Machine-learning estimates, not calculations

{"formula": "tetragonal TiSb2(110) covered by hexagonal ScB2(10-11)", "xc": "ML-predicted r²SCAN+rVV10", "interface separation energy [J/m^2]": 1.95}
{"formula": "monoclinic HfZrO4(001) [ferroelectric hafnia (100)] covered by rhombohedral BaSiF6(10-10)", "xc": "ML-predicted r²SCAN+rVV10", "interface separation energy [J/m^2]": 0.66}
{"formula": "cubic SrCl2(111) covered by cubic TiRu(100)", "xc": "ML-predicted r²SCAN+rVV10", "remark": "this method failed a lab check: work of separation", "interface separation energy [J/m^2]": 0.75}
{"formula": "C15 NdPt2(110) covered by ZrSi2-type HfGe2(010)", "xc": "ML-predicted r²SCAN+rVV10", "interface separation energy [J/m^2]": 3.27}
{"formula": "Cu3Au(111) on Li3PO4(010) (lithiophosphate structure)", "xc": "ML-predicted r²SCAN+rVV10", "remark": "this method failed a lab check: a work of adhesion's change between two substrates", "work of interfacial separation per unit area [J/m^2]": 0.55}
{"formula": "Ni(001) coating on Mo2C(110)", "xc": "ML-predicted r²SCAN+rVV10", "remark": "this method has passed no lab check, and failed one on pairs that react", "work of interfacial separation per unit area [J/m^2]": 4.23}
{"formula": "cubic RuAl(110) covered by rhombohedral HgIn(11-20)", "xc": "ML-predicted r²SCAN+rVV10", "interface separation energy [J/m^2]": 2.44}
{"formula": "P4/mcc NbTe4(100) on P-3m1 SnSe2(0001)", "xc": "ML-predicted r²SCAN+rVV10", "remark": "this method failed a lab check: work of separation", "interface separation energy [J/m^2]": 0.27}
{"formula": "P-6m2 LiPd(10-11) on P4/nmm HfSiS(001)", "xc": "ML-predicted r²SCAN+rVV10", "interface separation energy [J/m^2]": 1.3}
{"formula": "tetragonal TaP(103) covered by bcc W(100)", "xc": "ML-predicted r²SCAN+rVV10", "interface separation energy [J/m^2]": 4.42}
{"formula": "Tl(0001) on GeO2(100) (rutile structure)", "xc": "ML-predicted r²SCAN+rVV10", "remark": "this method failed a lab check: a work of adhesion's change between two substrates", "work of interfacial separation per unit area [J/m^2]": 0.58}
{"formula": "tetragonal FeNi(101) covered by tetragonal CoGa3(111)", "xc": "ML-predicted r²SCAN+rVV10", "interface separation energy [J/m^2]": 3.08}
{"formula": "P63/mmc Dy(0001) on Fm-3m NiSi2(111)", "xc": "ML-predicted r²SCAN+rVV10", "interface separation energy [J/m^2]": 3.64}
{"formula": "R-3c AlF3(01-12) on I4/mmm OsAl2(101)", "xc": "ML-predicted r²SCAN+rVV10", "interface separation energy [J/m^2]": 0.56}
{"formula": "tetragonal Ba4As2O(001) covered by orthorhombic YGe3(010)", "xc": "ML-predicted r²SCAN+rVV10", "remark": "this method failed a lab check: work of separation", "interface separation energy [J/m^2]": 1.03}
{"formula": "CuZn(110) coating on OsB2(210)", "xc": "ML-predicted r²SCAN+rVV10", "remark": "this method has passed no lab check, and failed one on pairs that react", "work of interfacial separation per unit area [J/m^2]": 2.91}
{"formula": "monoclinic Ni3Sn4(20-1) covered by C15 LuIr2(100)", "xc": "ML-predicted r²SCAN+rVV10", "interface separation energy [J/m^2]": 3.06}
{"formula": "CaFe2O4-type SrY2O4(001) covered by hexagonal Pt2Ge(10-10)", "xc": "ML-predicted r²SCAN+rVV10", "remark": "this method failed a lab check: work of separation", "interface separation energy [J/m^2]": 1.34}
{"formula": "C2/m CoGe(001) on Fd-3m Ge(111)", "xc": "ML-predicted r²SCAN+rVV10", "remark": "this method failed a lab check: work of separation", "interface separation energy [J/m^2]": 2.82}
{"formula": "hexagonal MnSb(10-10) covered by fcc Ag(111)", "xc": "ML-predicted r²SCAN+rVV10", "interface separation energy [J/m^2]": 1.39}
{"formula": "orthorhombic Sr3Sn2O7(100) covered by cubic CsF(100)", "xc": "ML-predicted r²SCAN+rVV10", "interface separation energy [J/m^2]": 0.88}
{"formula": "CuAu(101) coating on MoSi2(110)", "xc": "ML-predicted r²SCAN+rVV10", "remark": "this method has passed no lab check, and failed one on pairs that react", "work of interfacial separation per unit area [J/m^2]": 2.89}
{"formula": "hexagonal SrIn2P2(0001) covered by cubic LiZn(111)", "xc": "ML-predicted r²SCAN+rVV10", "remark": "this method failed a lab check: work of separation", "interface separation energy [J/m^2]": 2.27}
{"formula": "Cmcm CaAg(010) on Pm-3m HoMg(100)", "xc": "ML-predicted r²SCAN+rVV10", "interface separation energy [J/m^2]": 1.35}
{"formula": "Sr(111) on Ti-ended Ti2SC(0001) (211 MAX structure)", "xc": "ML-predicted r²SCAN+rVV10", "remark": "this method has passed no lab check, and failed one on pairs that react", "work of interfacial separation per unit area [J/m^2]": 1.68}
{"formula": "cubic NbC(100) covered by cubic Ca(110)", "xc": "ML-predicted r²SCAN+rVV10", "interface separation energy [J/m^2]": 1.33}
{"formula": "L12 VIr3(111) covered by hexagonal Re(0001)", "xc": "ML-predicted r²SCAN+rVV10", "interface separation energy [J/m^2]": 6.38}
{"formula": "rhombohedral RbLuO2(10-14) covered by WC-type ZrTe(10-10)", "xc": "ML-predicted r²SCAN+rVV10", "remark": "this method failed a lab check: work of separation", "interface separation energy [J/m^2]": 0.42}
{"formula": "Pnma CaTiO3(010) on P63/mmc WS2(0001)", "xc": "ML-predicted r²SCAN+rVV10", "interface separation energy [J/m^2]": 0.47}
{"formula": "Al(111) coating on Y-terminated YB2(0001)", "xc": "ML-predicted r²SCAN+rVV10", "remark": "this method has passed no lab check, and failed one on pairs that react", "work of interfacial separation per unit area [J/m^2]": 2.4}
{"formula": "rock-salt LaBi(100) covered by cubic SrHg(110)", "xc": "ML-predicted r²SCAN+rVV10", "interface separation energy [J/m^2]": 1}
{"formula": "chalcopyrite CaGeN2(110) covered by rhombohedral RbLuS2(0001)", "xc": "ML-predicted r²SCAN+rVV10", "interface separation energy [J/m^2]": 0.23}